ML-r2SCAN predicts that Al7GaSr2 (space group P-4m2) has an avg. Im ε_inter for λ from 800 to 2500 nm of 22.8. ML-r2SCAN predicts that Au5Zn (space group P4/mmm) has an avg. Im ε_inter for λ from 800 to 2500 nm of 26.1. ML-r2SCAN gives Gd6C3Br5 (space group C2/m) an avg. Im ε_inter for λ from 800 to 2500 nm of 2.5. ML-r2SCAN gives La3In18Cu6Si2Sn3 (space group R-3m) an avg. Im ε_inter for λ from 800 to 2500 nm of 71.1. ML-r2SCAN predicts that Rh9PtIn3Ta3 (space group P2/m) has an avg. Im ε_inter for λ from 800 to 2500 nm of 37.0. ML-r2SCAN predicts that Mn17Zr2 (space group R-3m) has an avg. Im ε_inter for λ from 800 to 2500 nm of 43.3. ML-r2SCAN gives Pt3Sn12Ga8La6 (space group P-3m1) an avg. Im ε_inter for λ from 800 to 2500 nm of 45.5. ML-r2SCAN predicts that BaZr7Cd3In2CoAu2 (space group P-4m2) has an avg. Im ε_inter for λ from 800 to 2500 nm of 37.8. ML-r2SCAN predicts that Al3Ru4Mo (space group P-1) has an avg. Im ε_inter for λ from 800 to 2500 nm of 21.7. ML-r2SCAN gives InNi2Si (space group Pm-3m) an avg. Im ε_inter for λ from 800 to 2500 nm of 15.7. ML-r2SCAN gives ZnIrLa2Ge4 (space group Amm2) an avg. Im ε_inter for λ from 800 to 2500 nm of 35.4. ML-r2SCAN predicts that AlSn3Ag4Sr2 (space group P-4m2) has an avg. Im ε_inter for λ from 800 to 2500 nm of 27.4. ML-r2SCAN predicts that La5Sc9Ge6C4 (space group P321) has an avg. Im ε_inter for λ from 800 to 2500 nm of 15.1. ML-r2SCAN predicts that MgYCa2Se4 (space group P2/m) has an avg. Im ε_inter for λ from 800 to 2500 nm of 0.8. ML-r2SCAN gives Al3SbW3 (space group P-6m2) an avg. Im ε_inter for λ from 800 to 2500 nm of 25.0. ML-r2SCAN gives ScHf3Ir12 (space group Cm) an avg. Im ε_inter for λ from 800 to 2500 nm of 47.5. ML-r2SCAN gives Al5Ir4Pd (space group P4/mmm) an avg. Im ε_inter for λ from 800 to 2500 nm of 28.1. ML-r2SCAN gives GaInPd2Mg (space group P4/nmm) an avg. Im ε_inter for λ from 800 to 2500 nm of 37.9. ML-r2SCAN gives SnIn6ZnSb (space group P2/m) an avg. Im ε_inter for λ from 800 to 2500 nm of 82.5. ML-r2SCAN gives Au43PdAl7ScY15 (space group P21/c) an avg. Im ε_inter for λ from 800 to 2500 nm of 46.2. ML-r2SCAN predicts that NaHf4P (space group P4/mcc) has an avg. Im ε_inter for λ from 800 to 2500 nm of 31.4. ML-r2SCAN gives Sb2PdAl3 (space group R-3m) an avg. Im ε_inter for λ from 800 to 2500 nm of 19.5. ML-r2SCAN gives AuV2Zn9 (space group P4/mmm) an avg. Im ε_inter for λ from 800 to 2500 nm of 37.8. ML-r2SCAN gives Ba4SrAl5Sn (space group P-6m2) an avg. Im ε_inter for λ from 800 to 2500 nm of 22.6.